Surrogate-model predictions

With ML-estimated r2SCAN+rVV10, we obtain for a fcc Au(110)/orthorhombic Mo2C(010) junction an ideal work of separation of 3.2 J/m2. Calculations on a rhombohedral KHoS2(10-14)/rhombohedral Bi2Te3(0001) junction with ML-estimated r2SCAN+rVV10 yield an ideal work of separation of 0.3 J/m2. With ML-estimated r2SCAN+rVV10, we obtain for a body-centered tetragonal In(110)/trigonal BaMg2Sb2(10-11) junction (remark: this method failed a lab check: work of separation) an ideal work of separation of 0.6 J/m2. With ML-estimated r2SCAN+rVV10, we obtain for P63/mmc Mg(10-11) on I41/amd Sn(110) an ideal work of separation of 1.4 J/m2.